Machine-learning estimates, not calculations

| formula | functional | remark | interfacial work of separation [J m⁻²] |
|---|---|---|---|
| monoclinic Sr2Ru3O10(10-1)/tetragonal Bi2OS2(001) interface | ML-r²SCAN+rVV10 | this method failed a lab check: work of separation | 0.85 |
| orthorhombic SrGd2O4(001)/trigonal cadmium metaarsenate (10-10) interface | ML-r²SCAN+rVV10 | - | 1.84 |
| tetragonal ditungsten boride (001)/mullite-type Bi2Al4O9(100) interface | ML-r²SCAN+rVV10 | this method failed a lab check: work of separation | 0.76 |
| hexagonal YCu5(0001)/fcc gold(111) interface | ML-r²SCAN+rVV10 | - | 3.34 |